Within ML-r²SCAN, BiBO3 (space group Pc) is found to have an effective mass of holes of 1.8 m0. Within ML-r2SCAN+rVV10, C2H12Al2N2 (space group P-1) is found to have an effective mass of holes of 3 m0. HfPbO4 (space group I41md) was studied in ML-r²SCAN, where its effective mass of holes equals 1.8 m0. Within ML-r²SCAN, U2ZrO4Cl8 (space group P1) is found to have an effective mass of holes of 6 m0. Within ML-r²SCAN, KAgPrTaO5 (space group P4/nmm) is found to have an effective mass of holes of 1.1 m0. Within ML-r²SCAN, Al2TiBa3O8 (space group C2/m) is found to have an effective mass of holes of 4 m0. Within ML-HSE06 with spin-orbit coupling where it matters, averaged at 300 K, over all directions, Cd4Te3Se (space group Pmm2) is found to have an avg. mh* at the HSE06 level of 0.5 m0. Within ML-r2SCAN+rVV10, MgGeI4 (space group C2/m) is found to have an effective mass of holes of 0.9 m0. NaCaCoF6 (space group C2/c) was studied in ML-r2SCAN+U, where its effective mass of holes equals 33 m0. Within ML-r2SCAN+rVV10, C20H30MnN16O4S2 (space group P-1) is found to have an effective mass of holes of 22 m0. Within ML-r2SCAN+rVV10, KY2PS2 (space group P-3m1) is found to have an effective mass of holes of 0.6 m0. AlZnNaN2 (space group P21/c) was studied in ML-r2SCAN, averaged at 300 K, over all directions, where its mean hole effective mass mh* equals 1.3 m0. VScCa2N4 (space group Pnma) was studied in ML-r²SCAN, where its effective mass of holes equals 1.3 m0. Si14H18Na4 (space group Pc) was studied in ML-r2SCAN+rVV10, where its effective mass of holes equals 1.6 m0. NaSbSeS (space group R3m) was studied in ML-r²SCAN, where its effective mass of holes equals 0.8 m0. Within ML-r2SCAN+rVV10, Rb3CuTe2 (space group R-3c) is found to have an effective mass of holes of 8 m0.